Properties predicted by machine learning for possibly hypothetical materials (not simulated directly).

Compound & Space group & System & Functional & Result \\
\hline
ScAs$_3$S$_6$ & P1 & - & ML-r2SCAN+rVV10 & formation energy -0.63 eV per atom \\
V$_9$Ta$_{11}$Lu$_2$Ge$_2$C$_3$ & P3m1 & - & ML-r²SCAN & resistivity at 300 K 115 μΩ cm \\
BiBa$_2$LiSe & P6$_3$/mmc & - & an ML model of an optimally tuned hybrid with spin-orbit coupling & estimated band gap 1.30 eV \\
Hf$_2$PTe & P6$_3$/mmc & - & ML-r2SCAN+rVV10 & plasma frequency 4.05 eV \\
Co$_3$Cs$_8$O$_8$ & C2/m & - & ML-r2SCAN+U & formation energy -1.39 eV per atom \\
Rh & Fm-3m & dilute Ga solute & ML-r²SCAN & heat of solution from its element -1.23 eV \\
ZnZrS$_3$O$_{12}$ & P$\bar{1}$ & - & ML-HSE & estimated band gap 5.89 eV \\
CaBaSN$_2$ & C2/c & (110) slab, from the bulk band edges & ML-HSE & ionization potential 3.71 eV \\